# Learned estimates of DFT results for real and hypothetical materials (not simulated directly)

1. Ge/GaAs1−xPx (x = 0.125) heterojunction, coherently strained to (001)-oriented GaAs: ML-HSE06 + SOC (remark: this method failed a lab check) VBO (first layer relative to the second layer) 0.61 eV